Estimates, from a fitted model

Columns: ML-estimated static dielectric constant; ML-estimated dielectric constant ε_∞; ML-estimated CTE [10⁻⁶/K]
Mg1 O3 Tb1 is 17.4 3.9 9
Ce1 Er1 O6 Ta1 is 23.1 4.6 7.4
Mg0.98Fe0.02CO3 is 6.6 2.6 12
CaNb2Bi2O9 is 57 5.5 9
Ba2 Bi2 O2 S3 is 42.5 7.6 16
PbSn0.6Ti0.4O3 is 690 6.1 9
Pbam Ca2LaO5 is 15.7 3.7 14
Ag1 Na1 Se1 is 14.6 6.6 27